| formula | space group | case | theory | remark | (1+/0) donor level above the valence band [eV] |
|---|---|---|---|---|---|
| Sr3WO6 | No. 167 | vanadium-for-Sr substitution | ML-DFT-HSE06 | further charges may be stable | 3.61 |
| Na18Y9HoTl3B3O33 | No. 14 | missing O atom | ML-DD-RSH-CAM | further charges may be stable; 4f levels left out | 3.46 |
| Na2AuSb | No. 63 | Tm-for-Au substitution | ML-r²SCAN+rVV10 with HSE06 band edges | further charges may be stable; 4f levels left out | 0.46 |
| BaSr2TiO5 | Immm | O vacancy | ML-DFT-HSE06 | further charges may be stable | 3.83 |
| AgIn2PSe2 | No. 119 | Sc-for-Ag substitution | ML-r²SCAN+rVV10 with HSE06 band edges | further charges may be stable | 0.83 |
| Ag2BeGeSe4 | No. 82 | Sb-for-Se substitution | ML-DFT-HSE06 | further charges may be stable | 0.30 |
| AuO2N3 | Cmcm | N vacancy | ML-DFT-HSE06 | further charges may be stable | 0.77 |
| ScF3 | No. 221 | Al-for-Sc substitution | ML-r²SCAN with HSE06 band edges | further charges may be stable | 1.88 |